Estimates from a network trained on simulations for known or invented materials.

[ML-r²SCAN+U] orthorhombic O9 P2 V2 Zn1 [Pnma, orthorhombic], for T = 300 K: isotopically pure lattice thermal conductivity = 1.88 W/(m K)
[ML-r2SCAN] ZnAl2S4 [Cmc21], at 300 K: isotopically pure lattice thermal conductivity = 10.8 W/(m K)
[ML-r2SCAN] rhombohedral Bi2 Co1 O6 Ti1 [R3, rhombohedral], for T = 300 K: isotopically pure lattice thermal conductivity = 2.61 W/(m K)
[ML-r2SCAN] orthorhombic As1 B1 Ba3 S7 [Pnma, orthorhombic]: mean lattice thermal conductivity with one isotope of each element at 300 K by the Boltzmann equation in r2SCAN = 0.53 W/(m K)
[ML-r²SCAN+rVV10] rhombohedral Al10 Ga3 In2 Sb15 [R-3m, rhombohedral], for T = 300 K: isotopically pure lattice thermal conductivity = 13.0 W/(m K)
[ML-r²SCAN+rVV10] orthorhombic As1 Cu1 Se1 Te1 [Pnma, orthorhombic], temperature: 300: mean lattice thermal conductivity with one isotope of each element at 300 K by the Boltzmann equation in r2SCAN = 1.88 W/(m K)
[ML-r2SCAN] tetragonal Ba1 Cu1 Ho2 O5 [P4/mbm, tetragonal], temperature: 300: mean lattice thermal conductivity with one isotope of each element at 300 K by the Boltzmann equation in r2SCAN = 4.4 W/(m K)
[ML-r2SCAN] monoclinic scandium orthoniobate [C2/c, monoclinic]: mean lattice thermal conductivity with one isotope of each element at 300 K by the Boltzmann equation in r2SCAN = 4.4 W/(m K)
[ML-r2SCAN] tetragonal Ag1 Ba2 Ga1 S4 [I-42m, tetragonal]: mean lattice thermal conductivity with one isotope of each element at 300 K by the Boltzmann equation in r2SCAN = 1.04 W/(m K)
[ML-r2SCAN] Hg3ZnS4 [I-42m]: mean lattice thermal conductivity with one isotope of each element at 300 K by the Boltzmann equation in r2SCAN = 0.60 W/(m K)
[ML-r2SCAN] Rb2LiZr2CuTe6 [P-1]: mean lattice thermal conductivity with one isotope of each element at 300 K by the Boltzmann equation in r2SCAN = 0.73 W/(m K)
[ML-r2SCAN] cubic dimagnesium silicate [Fd-3m, cubic], temperature: 300: mean lattice thermal conductivity with one isotope of each element at 300 K by the Boltzmann equation in r2SCAN = 36 W/(m K)